A fitted model's guesses for known or invented materials (not simulated directly).

[ML-DFT (r2SCAN)] Fe21N2O4Rh3 (C2/m): predicted band-gap energy = 0.00 eV
[ML-DFT (r2SCAN)] Ag5Al6Fe3In3Sr2 (R3c): ΔE_f = -0.15 eV per atom
[ML-r²SCAN+rVV10] silicon boron oxynitride glass (Si0.61B0.39O1.547N0.172) (remark: a learned potential made the glass): formation energy E_f = -2.59 eV per atom
[ML-r²SCAN+rVV10] Ba2GeS4 (P21/c), (10-1) surface, from the bulk band edges: ionization energy = 4.97 eV